## Rh3Ga18In3Al4La12 (Pmmn)
ML-r²SCAN results
ε_2 at 5 eV excluding the intraband (Drude) term: 8.5